Calculated results with some random noise added

{"compound": "quartz-type GeO2", "system": "interstitially diffusing S [0]", "method": "approximate r2SCAN", "migration enthalpy (along [0 0 1]) [eV]": 0.98}